amorphous Hf₀.₇₇Al₀.₂₁Pb₀.₀₂O₁.₈₇; ML-r2SCAN+rVV10 (remark: a learned potential made the glass); dens. 8.49 g/cm^3
amorphous Co72Y20Zr8; ML-r2SCAN (remark: a learned potential made the glass); dens. 7.20 g/cm^3
amorphous B50Co50 oxide; ML-r2SCAN+rVV10 (remark: a learned potential made the glass); dens. 3.62 g/cm^3
amorphous Mo85B6Co9; ML-r2SCAN (remark: a learned potential made the glass); dens. 9.71 g/cm^3
amorphous La₀.₅₂Si₀.₂₉Ti₀.₁₉O₁.₇₄; ML-r2SCAN+rVV10 (remark: a learned potential made the glass); dens. 4.96 g/cm^3
amorphous Ta₀.₅₆Al₀.₄₄O₂.₀₆; ML-r2SCAN+rVV10 (remark: a learned potential made the glass); dens. 6.16 g/cm^3
amorphous aluminum silicon oxynitride (Si/(Al+Si) = 0.31, N/(N+O) = 0.17); ML-r2SCAN+rVV10 (remark: a learned potential made the glass); dens. 2.96 g/cm^3
amorphous La₀.₆₉Al₀.₁₈Si₀.₁₃O₁.₅₇; ML-r2SCAN+rVV10 (remark: a learned potential made the glass); dens. 5.47 g/cm^3